compound  space group  theory  magnetisation [T]
Cs2NaCrAs2  Ibam  ML-r²SCAN+rVV10  0.186
AgFe(SO4)2  P2_1  ML-r²SCAN+U  0.000
Tl3NpBr6  R-3  ML-r²SCAN+U  0.120
FeScCr2O6  R3  ML-HSE06 hybrid DFT  0.067
ScNiPd6O12  R-3  ML-r²SCAN+U  0.070
KCu2TaS4  Ama2  ML-r2SCAN meta-GGA  0.007
Ba2Fe11Sn2O22  P-3m1  ML-r²SCAN+U  0.374
NiRh4ZnIn2  P4/mmm  ML-r2SCAN meta-GGA  0.223
PdCu2Bi  P1  ML-r²SCAN+rVV10  0.018
NiC(LaS3)2  R-3  ML-r²SCAN+U  0.004
GaMoO4  Cmmm  ML-r²SCANh  0.008
Gd5Sn3O12F  R3m  ML-r2SCAN meta-GGA  0.003